Estimates, from a fitted model

# ML-estimated bandgap [eV]; ML-estimated bulk modulus K [GPa]; ML-estimated melting temperature [K]; ML-estimated volume per atom [Å³]
As6 H6 Mn5 O18, 3.62 49 879 12.6
Li₀.₂Zn₁.₄₇Ga₀.₈Ge₀.₅₃N₃, 2.70 170 1714 11.5
Bi1 O8 P2 Sm1, 4.34 90 1474 13.1
Co1 Mn2 O6, 0.89 140 1536 9.8
I14 Zn1, 1.61 8 356 46
PbW₀.₇₅S₀.₂₅O₄, 3.92 58 1224 14.8
Cr₁.₉₆Co₀.₀₄Se₃, 0.74 63 1417 19.6
Cl1 H2 O2 Sc1, 5.82 36 922 13.0
BaZr₀.₅Sn₀.₅S₃, 1.54 64 1585 25
Cs1 Se2 Y1, 3.16 39 1715 32
Gd2 Ge1 Li2 S6, 3.03 51 1354 21
Zn0.83Al0.17O, 3.72 140 2059 11.7
Ba1 Nb2 S11 V2, 0.66 39 1336 22
Cs2In5Ag4Bi3S15, 1.65 40 1100 25
ScCuPO5, 3.22 120 1676 11.4
SrIr₀.₈₇Pt₀.₁₃O₃, 0.30 170 1715 12.5
Cd1 Ce1 Cs1 Te3, 1.92 17 1271 39
Ag7 Ba3 Ga1 Hg2 Te10, 1.05 33 1066 30
LiNbIn₀.₀₃₁₇Fe₀.₀₀₀₃O₃, 3.72 120 1510 10.6
Cl6 Li1 Rb2 Y1, 7.24 22 962 28
Tb₁.₉₂La₀.₀₈Te₃, 0.80 56 1792 31
K₀.₂₄CuNb₂Tl₂.₇₆Se₁₂, 0.91 27 908 26
LaFe2O2(PO4), 2.84 110 1603 12.1
Na1 O3 Ru1, 0.15 130 1344 11.0
CdGeSb₀.₀₃P₁.₉₇, 1.68 78 1054 22
ZnO₀.₇S₀.₃, 2.85 110 1888 14.1
Ga₀.₉₅In₀.₀₅P₀.₀₅₉Sb₀.₉₄₁, 0.70 58 935 28
I4 Nb1, 0.99 16 769 37
Na2MgSe2, 3.30 32 1222 25
Br6 Li2 Na1 Nd1, 4.93 21 771 28
In2 Li1 O8 Tb3, 4.29 140 2007 13.1
In3Ga4FeO12, 2.91 190 1789 11.3